Surrogate-model predictions

With estimated HSE, we obtain for the complex formed by Ge incorporated on the Ga sublattice and interstitial Ni in alpha-GaN a pairing energy for Ge_Ga¹⁺ + Ni_i⁰ → (Ge_Ga-Ni_i)¹⁺ (positive = bound) of 0.04 eV. With ML-estimated HSE, we obtain for the complex formed by Ge incorporated on the Y sublattice and Sn incorporated on the Y sublattice in cubic Y2O3 in Ia-3 a pairing energy for Ge_Y¹⁻ + Sn_Y¹⁻ → (Ge_Y-Sn_Y)²⁻ (positive = bound) of 0.25 eV. Calculations on the complex formed by P incorporated on the O sublattice and the O self-interstitial in hexagonal La2O3 in P-3m1 with ML-predicted HSE yield a pairing energy for P_O⁵⁺ + O_i⁰ → (P_O-O_i)⁵⁺ (positive = bound) of 3.21 eV. Calculations on the complex formed by As incorporated on the O sublattice and Lu incorporated on the Ti sublattice in rutile TiO2 with ML-predicted HSE yield a pairing energy for As_O⁰ + Lu_Ti¹⁻ → (As_O-Lu_Ti)¹⁻ (positive = bound) of 0.04 eV. Calculations on the complex formed by a substitutional N impurity and interstitial Be in diamond (C) with surrogate HSE yield a pairing energy for N_C¹⁻ + Be_i⁰ → (N_C-Be_i)¹⁻ (positive = bound) of 2.48 eV. With surrogate HSE, we obtain for the complex formed by Cd incorporated on the Zn sublattice and interstitial Cl in wurtzite ZnO in P6_3mc a pairing energy for Cd_Zn⁰ + Cl_i¹⁺ → (Cd_Zn-Cl_i)¹⁺ (positive = bound) of 0.12 eV. With ML-predicted HSE, we obtain for the complex formed by La incorporated on the Al sublattice and interstitial Be in α-Al2O3 a pairing energy for La_Al⁰ + Be_i²⁺ → (La_Al-Be_i)²⁺ (positive = bound) of 0.36 eV. With estimated HSE, we obtain for the complex formed by As incorporated on the Zn sublattice and Cl incorporated on the Te sublattice in cubic ZnTe in F-43m a pairing energy for EF at the CBM (positive = bound) of 0.57 eV. Calculations on the complex formed by Ca incorporated on the Sn sublattice and Zr incorporated on the Sn sublattice in tetragonal rutile SnO2 with estimated HSE yield a pairing energy for Ca_Sn¹⁻ + Zr_Sn⁰ → (Ca_Sn-Zr_Sn)¹⁻ (positive = bound) of 0.5 eV. Calculations on the complex formed by Fe incorporated on the Ga sublattice and Mg incorporated on the Ga sublattice in zinc-blende GaP in F-43m with ML-predicted HSE yield a pairing energy for neutral pair from neutral constituents (positive = bound) of 0.29 eV. Calculations on the complex formed by a substitutional Si impurity and interstitial N in alpha-Ge with estimated HSE yield a pairing energy for neutral pair from neutral constituents (positive = bound) of 0.49 eV. Calculations on In on Zr's site next to interstitial H in monoclinic ZrO2 in P21/c with estimated HSE yield a pairing energy for neutral pair from neutral constituents (positive = bound) of 4.88 eV. Calculations on Ba on Hf's site next to interstitial O in HfZrO4 in Pc (an ordered alloy) with estimated HSE yield a pairing energy for neutral pair from neutral constituents (positive = bound) of 1.41 eV. With ML-estimated HSE, we obtain for the complex formed by Cu incorporated on the In sublattice and P incorporated on the O sublattice in cubic In2O3 a pairing energy for Cu_In²⁻ + P_O³⁺ → (Cu_In-P_O)¹⁺ (positive = bound) of 3.96 eV. With ML-HSE, we obtain for interstitial Cu next to interstitial K in monoclinic HfO2 in P21/c a pairing energy for Fermi level at the host's own trapped hole's level (positive = bound) of -0.42 eV. With ML-predicted HSE, we obtain for the complex formed by Nb incorporated on the Si sublattice and Zr incorporated on the Si sublattice in β-Si3N4 a pairing energy for EF at the CBM (positive = bound) of -0.09 eV.